GaP/Al0.8125Ga0.1875As on AlP(001) by ML-HSE06 + spin-orbit coupling (remark: this method failed a lab check) => valence band offset ΔE_v (positive if lower in Al0.8125Ga0.1875As) -0.18 eV